Q: What does ML-r2SCAN+rVV10 give for Cd(0001) on Si3N4(10−10) (β-silicon nitride structure) (remark: this method failed a lab check)?
A: The work of adhesion W_ad (at most 2γ_metal) is 0.94 J/m^2.

Task: estimate the ML-r2SCAN+rVV10 result for the interface between Cd(0001) and MoC(10−11) (remark: this method failed a lab check).
Answer: work of adhesion W_ad (at most 2γ_metal) 0.92 J/m^2

Task: estimate the ML-r2SCAN+rVV10 result for the interface between Au(001) and TiO2-ended SrTiO3(001) (remark: this method failed a lab check).
Answer: work of adhesion W_ad (at most 2γ_metal) 0.92 J/m^2

Q: What does ML-r2SCAN+rVV10 give for CuZn(110) on ZrO2(001) (tetragonal zirconia structure) (remark: this method failed a lab check)?
A: The work of adhesion W_ad (at most 2γ_metal) is 0.77 J/m^2.

Task: estimate the ML-r2SCAN+rVV10 result for the interface between Cu(001) and Li2O(110) (remark: this method failed a lab check).
Answer: work of adhesion W_ad (at most 2γ_metal) 1.13 J/m^2

Task: estimate the ML-r2SCAN+rVV10 result for the interface between Al(111) and Ga-ended Ti2GaC(0001) (remark: this method failed a lab check).
Answer: work of adhesion W_ad (at most 2γ_metal) 2.04 J/m^2

Q: What does ML-r2SCAN+rVV10 give for the interface between Ni(111) and Zr-ended ZrB2(0001) (remark: this method failed a lab check)?
A: The work of adhesion W_ad (at most 2γ_metal) is 5.0 J/m^2.

Task: estimate the ML-r2SCAN+rVV10 result for the interface between La(111) and polar orthorhombic hafnia-structured ZrO2(100) (remark: this method failed a lab check).
Answer: work of adhesion W_ad (at most 2γ_metal) 1.74 J/m^2

Task: estimate the ML-r2SCAN+rVV10 result for the interface between CoAl(110) and VN(110) (remark: this method failed a lab check).
Answer: work of adhesion W_ad (at most 2γ_metal) 3.38 J/m^2

Q: What does ML-r2SCAN+rVV10 give for Sb(0001) on B-ended AlB2(0001) (aluminium diboride structure) (remark: this method failed a lab check)?
A: The work of adhesion W_ad (at most 2γ_metal) is 0.57 J/m^2.

Q: What does ML-r2SCAN+rVV10 give for Fe(110) on CoSi2(111) (fluorite structure) (remark: this method failed a lab check)?
A: The work of adhesion W_ad (at most 2γ_metal) is 4.14 J/m^2.

Q: What does ML-r2SCAN+rVV10 give for Ru(0001) on LiGaO2(100) (β-NaFeO2 structure) (remark: this method failed a lab check)?
A: The work of adhesion W_ad (at most 2γ_metal) is 2.20 J/m^2.

Q: What does ML-r2SCAN+rVV10 give for the interface between Pb(001) and B-ended W2B(001) (remark: this method failed a lab check)?
A: The work of adhesion W_ad (at most 2γ_metal) is 0.94 J/m^2.

Task: estimate the ML-r2SCAN+rVV10 result for the interface between Ti(0001) and Nb-ended Nb2AlC(0001) (remark: this method failed a lab check).
Answer: work of adhesion W_ad (at most 2γ_metal) 4.74 J/m^2

Task: estimate the ML-r2SCAN+rVV10 result for the interface between RuAl(110) and Ti2N(111) (remark: this method failed a lab check).
Answer: work of adhesion W_ad (at most 2γ_metal) 3.67 J/m^2

Task: estimate the ML-r2SCAN+rVV10 result for the interface between CoAl(110) and MoO2(−101) (remark: this method failed a lab check).
Answer: work of adhesion W_ad (at most 2γ_metal) 1.96 J/m^2

Q: What does ML-r2SCAN+rVV10 give for the interface between Ni(001) and LiYF4(112) (remark: this method failed a lab check)?
A: The work of adhesion W_ad (at most 2γ_metal) is 0.67 J/m^2.

Q: What does ML-r2SCAN+rVV10 give for the interface between Pd(111) and HfN(001) (remark: this method failed a lab check)?
A: The work of adhesion W_ad (at most 2γ_metal) is 3.81 J/m^2.

Q: What does ML-r2SCAN+rVV10 give for the interface between Sc(0001) and LaPO4(001) (remark: this method failed a lab check)?
A: The work of adhesion W_ad (at most 2γ_metal) is 1.47 J/m^2.

Task: estimate the ML-r2SCAN+rVV10 result for Sb(0001) on Al-ended Ta2AlC(0001) (211 MAX structure) (remark: this method failed a lab check).
Answer: work of adhesion W_ad (at most 2γ_metal) 0.59 J/m^2

Task: estimate the ML-r2SCAN+rVV10 result for the interface between Fe(110) and B-ended HfB2(0001) (remark: this method failed a lab check).
Answer: work of adhesion W_ad (at most 2γ_metal) 5.6 J/m^2

Task: estimate the ML-r2SCAN+rVV10 result for the interface between Co(0001) and SrMoO3(110) (remark: this method failed a lab check).
Answer: work of adhesion W_ad (at most 2γ_metal) 2.09 J/m^2

Task: estimate the ML-r2SCAN+rVV10 result for the interface between Y(0001) and TaN-ended ε-TaN-structured TaN(0001) (remark: this method failed a lab check).
Answer: work of adhesion W_ad (at most 2γ_metal) 2.34 J/m^2

Task: estimate the ML-r2SCAN+rVV10 result for the interface between Cr(110) and B-ended MgB2(10−14) (remark: this method failed a lab check).
Answer: work of adhesion W_ad (at most 2γ_metal) 3.33 J/m^2

Task: estimate the ML-r2SCAN+rVV10 result for the interface between V(110) and NiSi2(111) (remark: this method failed a lab check).
Answer: work of adhesion W_ad (at most 2γ_metal) 4.06 J/m^2

Task: estimate the ML-r2SCAN+rVV10 result for the interface between Cu(001) and corundum-structured In2O3(0001) (remark: this method failed a lab check).
Answer: work of adhesion W_ad (at most 2γ_metal) 1.47 J/m^2

Q: What does ML-r2SCAN+rVV10 give for the interface between CuAu(101) and HfC(001) (remark: this method failed a lab check)?
A: The work of adhesion W_ad (at most 2γ_metal) is 2.19 J/m^2.

Task: estimate the ML-r2SCAN+rVV10 result for the interface between Ta(110) and Pt2Si(101) (remark: this method failed a lab check).
Answer: work of adhesion W_ad (at most 2γ_metal) 4.11 J/m^2

Q: What does ML-r2SCAN+rVV10 give for Ta(110) on O-ended PdCoO2(0001) (delafossite structure) (remark: this method failed a lab check)?
A: The work of adhesion W_ad (at most 2γ_metal) is 5.2 J/m^2.

Q: What does ML-r2SCAN+rVV10 give for the interface between CuPd(110) and Ti-ended Ti5Si3(0001) (remark: this method failed a lab check)?
A: The work of adhesion W_ad (at most 2γ_metal) is 3.79 J/m^2.

Task: estimate the ML-r2SCAN+rVV10 result for Sn(100) on TiN(001) (rock salt structure) (remark: this method failed a lab check).
Answer: work of adhesion W_ad (at most 2γ_metal) 1.02 J/m^2

Task: estimate the ML-r2SCAN+rVV10 result for Au(111) on B-ended VB2(0001) (aluminium diboride structure) (remark: this method failed a lab check).
Answer: work of adhesion W_ad (at most 2γ_metal) 2.31 J/m^2